Fm-3m Pt (110)/Pbcn MgNb2O6 (010) interface | ML-r2SCAN+rVV10 with HSE06 band edges (remark: this method failed a lab check) | electron barrier: 1.80 eV
Cmcm ScSi (010)/Fm-3m CeO2 (111) interface | ML-r2SCAN+rVV10 with HSE06 band edges (remark: this method failed a lab check) | electron barrier: 0.81 eV
R-3m SrSn2As2 (0001)/I4122 CdAs2 (100) interface | ML-r2SCAN+rVV10 with HSE06 band edges (remark: this method failed a lab check) | electron barrier: 0.20 eV
Fm-3m La(100) on Pnma Ba3GeO(010) | ML-r2SCAN+rVV10 with HSE06 band edges (remark: this method failed a lab check) | electron barrier: 0.27 eV
P6/mmm YCu5 (0001)/Fm-3m Xe (100) interface | ML-r2SCAN+rVV10 with HSE06 band edges (remark: this method failed a lab check) | electron barrier: 2.70 eV
Pm-3m YMg (100)/P-1 In4Sn3O12 (001) interface, coincidence cell 2 | ML-r2SCAN+rVV10 with HSE06 band edges (remark: this method failed a lab check) | electron barrier: -0.84 eV
P63/mmc Re(10-11) on Pm-3m CsBr(110) | ML-r2SCAN+rVV10 with HSE06 band edges (remark: this method failed a lab check) | electron barrier: 1.91 eV
P63/mmc Ti2AlC (0001)/Pnma SrTa2O6 (101) interface | ML-r2SCAN+rVV10 with HSE06 band edges (remark: this method failed a lab check) | electron barrier: 0.35 eV
P6/mmm NbAu2(10-10) on F-43m InP(110) | ML-r2SCAN+rVV10 with HSE06 band edges (remark: this method failed a lab check) | electron barrier: 0.41 eV
P4/mmm FeNi(100) on I-42d CdSiAs2(101) | ML-r2SCAN+rVV10 with HSE06 band edges (remark: this method failed a lab check) | electron barrier: 0.86 eV
Pbcn Mo2C (010)/Fm-3m K2PtCl6 (110) interface | ML-r2SCAN+rVV10 with HSE06 band edges (remark: this method failed a lab check) | electron barrier: 0.42 eV
Pbcn W2C (101)/Fddd Ag2SeO4 (111) interface | ML-r2SCAN+rVV10 with HSE06 band edges (remark: this method failed a lab check) | electron barrier: 0.11 eV